Values estimated by a neural network (not first-principles results)

WCdSrBaO$_{6}$(331) (F$\bar{4}$3m) by ML-RPBE -> C adsorption energy (RPBE) 3.86 eV
MgGd$_{2}$O$_{4}$ (P2$_{1}$/m) by ML-HSE06 -> estimated band gap 4.88 eV
Ni2Se3 (P-31c), Se and Ni on each other's sites, charge: 0 by ML-r²SCAN+rVV10 -> close anti-site pair energy 3.15 eV
LaMg8Al4 (I4/mmm) by ML-r2SCAN -> estimated band gap 0.00 eV
fcc Ru, isolated Sn solute atom by ML-r2SCAN -> heat of solution ΔH$_{sol}$ from the pure element 0.51 eV
Cu2ZnTlS4 (I-42m) by ML-r2SCAN -> rigidity modulus 23.9 GPa
KW$_{2}$O$_{9}$P (R3) by ML-r2SCAN -> m$_{e}$* 2.02 m₀
Ni–Si–B glass (81 at.% Ni, 9 at.% Si and 10 at.% B) by ML-r2SCAN (remark: a learned potential made the glass; the modulus is about 15% above a fully relaxed glass's) -> tensile modulus 126 GPa
Fm$\bar{3}$m YSe(100) on R$\bar{3}$m NaTmS$_{2}$(10$\bar{1}$4), lattice match 2 by ML-r²SCAN+rVV10 (remark: this method failed a lab check) -> work of separation W$_{sep}$ 0.65 J/m²
BeP$_{2}$ (Pna2$_{1}$) by ML-r2SCAN -> clamped-ion permittivity ε$_{∞}$ computed with the r2SCAN functional 8.5
NbZnLaO$_{5}$ (P4/nmm) by ML-r2SCAN -> optical dielectric constant 4.25
InVO4 (I41/amd), In and V on each other's sites, charge: 0 by ML-r2SCAN -> close anti-site pair energy 4.66 eV
C2/m Ni$_{3}$Sn$_{4}$(001)/F$\bar{4}$3m AlAs(110) interface by ML-r²SCAN+rVV10 with HSE06 band edges (remark: this method failed a lab check) -> φ$_{Bn}$ 1.00 eV
perovskite HfCaS$_{3}$ by ML-GW (G₀W₀@r²SCAN) -> estimated band gap 2.70 eV
Fm$\bar{3}$m PbF$_{2}$(110)/I4$_{1}$/amd LuPO$_{4}$(100) interface by ML-r²SCAN+rVV10 with HSE06 band edges -> valence band discontinuity ΔE$_{v}$ (positive if higher in PbF$_{2}$) 0.27 eV
Ti$_{2}$MnF$_{9}$ (C2/m) by ML-HSE06 -> estimated band gap 1.93 eV